Rough figures, taken from calculations and perturbed at random

Task: estimate the approximate r2SCAN result for migration of interstitial gold in YOF (R-3m) (rhombohedral, charge -1) (remark: In r2SCAN a form with the displaced host atom further from the guest, or the host further rearranged, lies up to 0.4 eV below the lowest compact form).
Answer: kinetic barrier to long-range diffusion (within the (0 0 1) plane) 0.67 eV

Task: estimate the approximate r2SCAN result for Cr migration by the interstitial mechanism in SrTiO3 (I4/mcm) (tetragonal, charge +2, unpaired electrons: 4) (remark: The search reached its limit of time before it had tried every likely hop, so a lower path is likelier than usual; The lowest form's or the saddle's largest moves, in the smaller cell and then in HSE06, add up to over 0.8 Å, so HSE06's value is less sure).
Answer: kinetic barrier to long-range diffusion (in all three dimensions) 1.63 eV

Q: What does approximate r2SCAN give for Sb interstitial [-1] in wurtzite BeO?
A: The migration barrier (within the (0 0 1) plane) is 1.16 eV.

Task: estimate the approximate r2SCAN result for Ga hopping via vacancies in La2O3 (P-3m1) (hexagonal, on La's site, paired with a vacancy of La, charge -3).
Answer: energy barrier for diffusion (excluding formation) (within the (0 0 1) plane) 2.07 eV

Task: estimate the approximate r2SCAN result for C_int in ZrN (rock-salt).
Answer: diffusion barrier (in all three dimensions) 2.24 eV

Q: What does approximate r2SCAN give for migration of interstitial B in ZrO2 (P21/c) (monoclinic, charge +3)?
A: The long-range migration barrier (along [0 0 1]) is 0.25 eV.

Task: estimate the approximate r2SCAN result for He interstitial, q = 0 in SnO (P4/nmm) (tetragonal).
Answer: rate-limiting migration barrier (within the (0 0 1) plane) 0.2 eV

Task: estimate the approximate r2SCAN result for Na in interstitial configuration in charge state +1 in GeO2 (P42/mnm) (rutile).
Answer: migration barrier (along [0 0 1]) 0.24 eV

Q: What does approximate r2SCAN give for diffusing Ge interstitials carrying total charge 0 in AlN (P63mc) (wurtzite)?
A: The migration barrier (within the (0 0 1) plane) is 1.7 eV.

Q: What does approximate r2SCAN give for diffusing Ag interstitials [+1] in SiGe (F-43m) (ordered zinc-blende)?
A: The migration energy (in all three dimensions) is 0.16 eV.

Q: What does approximate r2SCAN give for Pt_i with charge 0 in GaAs (F-43m) (zinc-blende)?
A: The migration barrier (in all three dimensions) is 0.27 eV.